Machine-learning estimates for known or invented materials

When V and Cu on each other's sites in Cu3VSe4 [I-42m] (charge: 0) is calculated with ML-r²SCAN, the energy to exchange two nearby atoms is 1.72 eV.
When S and Se on each other's sites in WSeS [P-6m2] (charge: 0) is calculated with ML-r2SCAN+rVV10, the energy to exchange two nearby atoms is -0.17 eV.